ML-r2SCAN+rVV10 gives melt-quenched amorphous SiO2–Al2O3–P2O5 (84.4 mol% SiO2, 8.7 mol% Al2O3, 6.9 mol% P2O5) (remark: a learned potential made the glass) a material density of 2.28 g/cm3.
ML-r2SCAN+rVV10 gives melt-quenched amorphous Mg0.92Al0.08O0.27N0.51 (remark: a learned potential made the glass) a material density of 2.76 g/cm3.